1. Ba<sub>2</sub>O<sub>6</sub>TeZr in Fm-3m: ML-r2SCAN bulk modulus B<sub>0</sub> 147 GPa
2. MoNbO<sub>2</sub> in Cmc2<sub>1</sub>: ML-r2SCAN bulk modulus B<sub>0</sub> 197 GPa